Values estimated by a neural network (not first-principles results)

Calculations on the (100) face of Ag<sub>2</sub>ZnSiTe<sub>2</sub>Se<sub>2</sub> [C2] with ML-r²SCAN yield an estimated electronic band gap of the surface of 0.94 eV. With ML-r²SCANh, we obtain for Sr<sub>4</sub>MgS<sub>5</sub> [I4/mmm] a net magnetization of 0.000 Bohr magnetons per atom.